Estimates for ideal, clean interfaces

We ran ML-predicted r2SCAN+rVV10 on CoPt(101) covered by YIr2(111) and found that its work per unit area to separate the interface into two free surfaces is 3.74 J/m^2. When MgBe2N2(0001) covered by ZnO(11-20) is calculated with ML-predicted r2SCAN+rVV10, the work per unit area to separate the interface into two free surfaces is 1.79 J/m^2. When a film of Rh(111) on V-terminated SrVO3(001) is calculated with ML-predicted r2SCAN+rVV10 (remark: this method has passed no lab check, and failed one on pairs that react), the reversible work per unit area to separate the interface into two free surfaces is 1.85 J/m^2. When Nb3Si(110) covered by BaAg5(0001) is calculated with ML-predicted r2SCAN+rVV10, the work per unit area to separate the interface into two free surfaces is 2.68 J/m^2.